Values estimated by a neural network for possibly hypothetical materials

Compound, Space group, Method, Remark, Estimated band gap volume deformation potential [eV]
Sr5P8, C2/m, ML-r2SCAN, -, 1.23
Ba10Sr3Al2S4O12, Pm, ML-r2SCAN+rVV10, -, -0.24
AlO₃Ru, "Pnma, No. 62", ML-r2SCAN, -, 0.66
AgCaSe₃Y, "Cc, No. 9", ML-r2SCAN, -, 2.58
Ca₂O₁₀SiSr₆, "P2₁/m, No. 11", ML-r2SCAN, -, -2.96
P₃S₁₀Sb₃Sn, "R3̄m, No. 166", ML-r2SCAN+rVV10, -, 2.87
C22H28InN4O6, P-1, ML-r2SCAN+rVV10, -, 0.74
Cu2MnSbTe2S2, Pmn21, ML-r2SCAN, -, 0.16
CaRu(AsO4)2, P41, ML-r2SCAN, -, 0.04
O₆PbTaV, "P4₂nm, No. 102", ML-r2SCAN, -, 0.93
CuF₅Zn, "C2/c, No. 15", ML-r2SCAN, -, 0.35
HgLu₂O₆Si, "C2/c, No. 15", ML-r2SCAN+rVV10, -, -0.92
B₂CaO₈SeSr, "I4̄, No. 82", ML-r2SCAN, -, -3.82
Gd₂O₂(CN₂) (gadolinium dioxymonocyanamide), "P3̄m1, No. 164", ML-r2SCAN+U, -, -2.66
AgCuH₈N₃O₃P₁₂, "P1̄, No. 2", ML-r2SCAN+rVV10, -, 0.87
CrMg₂O₈Zr₂, "C2/c, No. 15", ML-r2SCAN+U, -, -0.38
C₁₃H₉AgP₄O₃, "P4/mmm, No. 123", ML-r2SCAN+rVV10, -, 2.22
Ag₄F₅Na, "I4/mmm, No. 139", ML-r2SCAN+rVV10, -, 0.97
Cr₄K₁₁LiO₁₆, "I4̄2m, No. 121", ML-r2SCAN+U, -, 0.03
CaO₈PTeV, "C2/m, No. 12", ML-r2SCAN, -, 0.51
AsF₂MgO₈P₂V, "P1̄, No. 2", ML-r2SCAN+U, -, 0.24
IrLiPbZr, "F4̄3m, No. 216", ML-r2SCAN, -, -2.41
As₈Ga₂Nd₄O₂₃Pd, "P1̄, No. 2", ML-r2SCAN+U, 4f levels left out, -0.99
B₂BiO₆Sc, "R3̄, No. 148", ML-r2SCAN, -, -2.35